- Cu4Pd2Ga in Cmmm: ML-r²SCAN average interband dielectric loss factor ε″ over the 800–2500 nm band 40.4
- Ga3InN4 in Cm, T = 300 K: ML-r²SCAN lattice thermal conductivity of a polycrystal with 100 nm grains 26.8 W m⁻¹ K⁻¹